Estimated by a model fitted to DFT

surrogate HSE06 predicts that Bi hopping via vacancies in Si (space group Fd-3m) (diamond-cubic, on Si's site, paired with a vacancy of Si, charge 0) has a kinetic barrier to long-range diffusion of 1.97 eV.

ML-r2SCAN gives I substituting Si and migrating via a Si vacancy, q = +1 in 3C-SiC a kinetic barrier to long-range diffusion of 5.76 eV.

estimated r2SCAN gives Au atom at an interstitial site [-1] in zinc-blende ZnTe a migration energy of 0.66 eV.

ML-predicted HSE06 predicts that Ag migration by the interstitial mechanism in Cu2O (space group Pn-3m) (cuprite, charge +1) has an energy barrier for diffusion (excluding formation) of 0.29 eV.

surrogate r2SCAN gives I_N bound to a nearest-neighbour N vacancy in the +3 charge state in BN (hexagonal) a hopping barrier for long-range diffusion of 5.3 eV.

ML-HSE06 gives Ru atom at an interstitial site [+3] in monoclinic ZrO2 an energy barrier for diffusion (excluding formation) of 3.14 eV.

ML-estimated HSE06 gives Mn on interstitial sites in the 0 charge state in TiO2 (rutile) a migration barrier of 0.94 eV.

surrogate r2SCAN predicts that Mn_Si–V_Si pair in CoSi2 (space group Fm-3m) (fluorite-type) has a migration barrier of 1.86 eV.